Estimates for ideal, clean interfaces

AgLaOS(001) with a NbRh3(110) overlayer | ML-estimated r2SCAN+rVV10 (remark: this method failed a lab check: work of separation) | work of separation per unit area 2.48 J m-2
Be(0001)/β-YF3-type YF3(010) | ML-estimated r2SCAN+rVV10 (remark: this method failed a lab check: a work of adhesion's change between two substrates) | interface separation energy 0.31 J m-2
I-42m Cu2CdSiTe4(001) on Cmcm SnSe(010) | ML-estimated r2SCAN+rVV10 | work of separation per unit area 0.48 J m-2
TaC(100) with a BaPd(010) overlayer | ML-estimated r2SCAN+rVV10 | work of separation per unit area 1.08 J m-2